Output of a DFT surrogate (not calculations):

Compound  Symmetry  Case  Functional  Remark  Result
basic lead chromate  C2/m, no. 12  native chromium interstitial (Cr$_{\mathrm{i}}$), in the growth that favours it most  ML-r2SCAN with HSE06 band edges  further charges may be stable  defect formation energy at mid-gap 1.15 eV
LuNbO4  I41/a  Cl on O's site, in the growth that favours it most  ML-r2SCAN with HSE06 band edges  further charges may be stable  defect formation energy at mid-gap 1.37 eV
CuBTeS  I2$_1$2$_1$2$_1$, no. 24  missing sulfur atom (v$_{\mathrm{S}}$), in the growth that favours it most  ML-r2SCAN with HSE06 band edges  further charges may be stable  defect formation energy at mid-gap 2.02 eV
BaMg2As2  P-3m1  Ni on Mg's site, in the growth that favours it most  ML-r2SCAN+rVV10 with HSE06 band edges  further charges may be stable  defect formation energy at mid-gap 1.35 eV
indium monosulfide  Pnnm, no. 58  substitutional magnesium impurity at the indium site (Mg$_{\mathrm{In}}$)  an ML model of the study of a defect (r2SCAN, against HSE06's band edges)  further charges may be stable  formation energy of the defect with the Fermi level at mid-gap, under growth conditions that favour it 1.40 eV
Hf$_2$Cd$_2$GaPtSe$_8$  I-4, no. 82  platinum-on-gallium antisite defect (Pt$_{\mathrm{Ga}}$), in the growth that favours it most  ML-r2SCAN with HSE06 band edges  further charges may be stable  defect formation energy at mid-gap 1.33 eV
Ga2AlN3  Imm2  interstitial H, in the growth that favours it most  ML-r2SCAN with HSE06 band edges  further charges may be stable  defect formation energy at mid-gap 1.83 eV
CsNdCdSe3  Cmcm  Nd vacancy, in the growth that favours it most  ML-r2SCAN+rVV10 with HSE06 band edges  further charges may be stable  defect formation energy at mid-gap 1.54 eV
ZnInScSe$_4$  Cmcm, no. 63  substitutional magnesium impurity at the indium site (Mg$_{\mathrm{In}}$), in the growth that favours it most  ML-r2SCAN with HSE06 band edges  further charges may be stable  defect formation energy at mid-gap 0.33 eV
Cu$_2$CdGeTe$_2$Se$_2$  C2, no. 5  interstitial technetium (Tc$_{\mathrm{i}}$)  an ML model of the study of a defect (r2SCAN+rVV10, against HSE06's band edges)  further charges may be stable  formation energy of the defect with the Fermi level at mid-gap, under growth conditions that favour it 3.05 eV
Cs$_2$Ag$_2$ZnAs$_2$  C2/m, no. 12  substitutional lithium impurity at the zinc site (Li$_{\mathrm{Zn}}$), in the growth that favours it most  ML-r2SCAN with HSE06 band edges  further charges may be stable  defect formation energy at mid-gap 0.55 eV
AgBi2SbS6  R3  Zn on Bi's site  an ML model of the study of a defect (r2SCAN+rVV10, against HSE06's band edges)  further charges may be stable  formation energy of the defect with the Fermi level at mid-gap, under growth conditions that favour it 0.86 eV
Zn2In2O5  R3m  F on O's site, in the growth that favours it most  ML-r2SCAN with HSE06 band edges  further charges may be stable  defect formation energy at mid-gap -1.20 eV
Gd$_{16}$O$_{23}$  P1, no. 1  interstitial sodium (Na$_{\mathrm{i}}$), in the growth that favours it most  ML-r2SCAN with HSE06 band edges  further charges may be stable  defect formation energy at mid-gap 0.77 eV
lithium hexafluoroantimonate  R-3, no. 148  substitutional chlorine impurity at the lithium site (Cl$_{\mathrm{Li}}$), in the growth that favours it most  ML-r2SCAN with HSE06 band edges  further charges may be stable  defect formation energy at mid-gap 1.59 eV
Mg2NF  I41/amd  Cu on Mg's site, in the growth that favours it most  ML-r2SCAN with HSE06 band edges  further charges may be stable  defect formation energy at mid-gap 2.21 eV